Within ML-r2SCAN+U+rVV10, hexagonal perovskite rubidium nickel chloride(10-10) surface (from the bulk band edges) is found to have a VBM depth below vacuum of 6.3 eV. The (11-20) surface of CrNi2BO5 (R3m) (from the bulk band edges) was studied in ML-HSE06, where its VBM depth below vacuum equals 6.4 eV. Within ML-r²SCAN, Na2CdIn2S5(010) surface (Cm) (from the bulk band edges) is found to have a VBM depth below vacuum of 5.7 eV. HfTiSiO6(120) surface (P21212) (from the bulk band edges) was studied in ML-r²SCAN, where its VBM depth below vacuum equals 7.9 eV. The (10-11) surface plane of MgSb2O6 (magnesium antimonate) (P-31m) (from the bulk band edges) was studied in ML-r²SCAN, where its VBM depth below vacuum equals 8.4 eV. The (001) surface of P2O5 (P21) (from the bulk band edges) was studied in ML-r2SCAN+rVV10, where its VBM depth below vacuum equals 10.5 eV. Within ML-r²SCAN, Ba2Gd6Mg6SiO19(-111) surface (P-1) (from the bulk band edges) is found to have a VBM depth below vacuum of 5.5 eV. The (041) surface of La6AlO6N3 (Cmcm) (from the bulk band edges) was studied in ML-r²SCAN, where its VBM depth below vacuum equals 3.3 eV.